Estimated by a model fitted to DFT

formula & system & theory & binding energy evaluated at mid-gap [eV] \\
\hline
β-Ga2O3 & complex of a Sn_Ga substitution and a Co atom at an interstitial site & surrogate HSE06 & -0.97 \\